About these data: all values are estimated by a machine-learned model of the named method and are neither calculated nor measured. Some random noise has been added.

For the binding energy (positive if they attract) (between neutral defects) of Te on O's site next to interstitial Mo in anatase TiO2 (I41/amd), estimated hybrid DFT (HSE06) yields 1.0 eV.
As for Na(110) bonded to CrB-structured TaB(111) with N at a coverage of 1.20 ML in between (remark: this method has passed no lab check, and failed one on pairs that react), the work of adhesion (energy per area to part the interface into relaxed surfaces, leaving the impurity where the energy is lower) with estimated r2SCAN+rVV10 comes out at about 1.74 J/m2.
If estimated hybrid DFT (HSE06) is used for the Zn self-interstitial next to an Al atom occupying a Zn lattice site in B4 zinc oxide, the resulting binding energy (positive if they attract) (between neutral defects) is 0.1 eV.
Within the estimated hybrid DFT (HSE06) approximation, the Eb (energy released on pairing) for neutral defects for the complex formed by a Si atom occupying a Cu lattice site and a P atom occupying an O lattice site (SiCu–PO) in copper(I) oxide (Pn3̄m) takes the value 0.80 eV.
Estimated hybrid DFT (HSE06) predicts the complex binding energy for neutral pair from neutral constituents (positive = bound) for Sb_Sc-Si_Sc in cubic Sc2O3 to be 1.3 eV.
For the Pb(001)-on-Ta-terminated aluminium diboride-structured TaB2(0001) interface carrying 1.2e15 N atoms per square centimetre (remark: this method has passed no lab check, and failed one on pairs that react), the estimated r2SCAN+rVV10 impurity-modified work of separation is 1.0 J/m2.
The estimated hybrid DFT (HSE06) data give the association energy for neutral defects (positive means attraction) for a defect pair of Ge-site Sr and O-site Cl in α-quartz germanium dioxide (P3₁21) as 5.9 eV.
With the estimated DFT (r2SCAN) functional, the relaxed adhesion energy (work per area to split the interface, minimized over which surface keeps the impurity) for fluorite-structured CoSi2(110) covered first with 1.00 ML of H and then with Sn(100) (remark: not checked against measurements) works out to 0.4 J/m2.
Evaluating the interface segregation energy for interstitial Fe at the buried interface of Re (hcp)-covered Si(111) (remark: an idealized interface) with estimated DFT (r2SCAN) gives -2.72 eV.
Result for the Co(0001)/TiO2(100) (rutile type) boundary decorated with N at a coverage of 3/4 ML (remark: not checked against measurements), estimated DFT (r2SCAN) level, separation energy per unit area (after relaxation, impurity kept on the side that minimizes the energy): 0.12 J/m2.
